Estimates for ideal, clean interfaces

rhombohedral SmSI (0001) with a monoclinic Ni3Sn4 (20-1) overlayer
functional: ML-predicted r2SCAN+rVV10
remark: this method failed a lab check: work of separation
work of separation: 0.38 J/m²

tetragonal manganese(II) fluoride (100) with a cubic palladium (111) overlayer
functional: ML-predicted r2SCAN+rVV10
remark: this method failed a lab check: work of separation
work of separation: 0.63 J/m²

tantalum nitride (10-10) (P-62m) with a cubic iron (110) overlayer
functional: ML-predicted r2SCAN+rVV10
work of separation: 4.12 J/m²

orthorhombic iron monoboride (210) with a cubic NbIr3 (100) overlayer
functional: ML-predicted r2SCAN+rVV10
work of separation: 5.41 J/m²

Fm-3m LaMg3(100) on R-3m KLaO2(0001)
functional: ML-predicted r2SCAN+rVV10
remark: this method failed a lab check: work of separation
work of separation: 0.21 J/m²

hexagonal NdGa2 (0001) with a cubic Cu3Au (110) overlayer
functional: ML-predicted r2SCAN+rVV10
work of separation: 2.96 J/m²

cubic SmRh (100) with a hexagonal niobium diboride (11-20) overlayer
functional: ML-predicted r2SCAN+rVV10
work of separation: 4.34 J/m²

Fd-3m Ti2C(111) on P63mc GaN(0001)B
functional: ML-predicted r2SCAN+rVV10
remark: this method failed a lab check: work of separation
work of separation: 4.83 J/m²

orthorhombic silver sulfate (001) with an orthorhombic Ag3Sn (100) overlayer
functional: ML-predicted r2SCAN+rVV10
remark: this method failed a lab check: work of separation
work of separation: 0.94 J/m²

cubic calcium oxide (100) with a tetragonal Nb3Si2 (111) overlayer
functional: ML-predicted r2SCAN+rVV10
remark: this method failed a lab check: work of separation
work of separation: 1.08 J/m²

cubic calcium oxide (100) with a cubic zirconium dodecaboride (100) overlayer
functional: ML-predicted r2SCAN+rVV10
remark: this method failed a lab check: work of separation
work of separation: 1.28 J/m²

tetragonal mercuric iodide (001) with a hexagonal AuSn (0001) overlayer
functional: ML-predicted r2SCAN+rVV10
remark: this method failed a lab check: work of separation
work of separation: 0.61 J/m²